Output of a DFT surrogate for real and hypothetical materials (not calculations):

barium terbium magnesium oxide BaTb2MgO5 (Pnma), (101) face, from the bulk band edges | ML-r2SCAN (remark: 4f levels left out) | ionization energy: 4.72 eV
NbRh3/3C-SiC(110) interface | ML-r²SCAN with HSE06 band edges (remark: this method failed a lab check) | electron barrier: 0.76 eV